Output of a DFT surrogate for possibly hypothetical materials:

At the ML-r2SCAN meta-GGA level, Ge1 Ni6 Pt1 (space group No. 123) shows a bulk modulus B of 215 GPa.